Machine-learning estimates, not calculations

When migration of interstitial Nb in Al2O3 (R-3c) (corundum, charge +2) is calculated with ML-r2SCAN, the long-range migration barrier is 3.1 eV.